1. Co2Si/diamond(001) metal-semiconductor junction: ML-r²SCAN interface energy E_int 4.09 J/m^2
2. In3Ga3Te6As2 (space group No. 8): ML-r2SCAN and r2SCAN+rVV10 optical dielectric constant 10.3
3. (011) Nd2MgO3 surface (space group No. 71): ML-RPBE adsorption energy of atomic nitrogen at the GGA-RPBE level -0.83 eV
4. junction between PbZr0.25Hf0.75O3 and KNbO3 (substrate: Ca0.5Pb0.5HfO3(001)): an ML model of a dielectric-dependent hybrid + SOC (remark: this method failed a lab check) Ev(PbZr0.25Hf0.75O3) - Ev(KNbO3) 0.63 eV
5. Sr8Mg2GeSi5B4O28 (space group No. 3): ML-r²SCAN optical dielectric constant 2.91
6. Zr2NiPtBi2 (space group No. 122): ML-r²SCAN effective mass of a hole (m*h) 0.78 mₑ
7. zirconium (space group No. 194), dilute-limit Bi incorporation: ML-r²SCAN solution enthalpy referenced to the pure solute element -0.94 eV
8. NiAl(110) on WC-ended W2C(110) (ζ-Fe2N structure): ML-r2SCAN+rVV10 (remark: this method failed a lab check) interfacial work of separation 3.54 J/m^2
9. (11-23) FeSb3O6 surface (space group No. 161), from the bulk band edges: ML-r2SCAN+U ionisation energy 6.06 eV
10. C12H21F2NbO3S (space group No. 4): ML-r2SCAN+rVV10 conduction-band effective mass 22.7 mₑ
11. Cs9Pa3Se4O8 (space group No. 92): ML-r2SCAN+rVV10 formation energy per atom -2.41 eV/atom
12. (10-11) MgSi5 surface (space group No. 164): ML-r²SCAN surface energy σ 1.16 J/m^2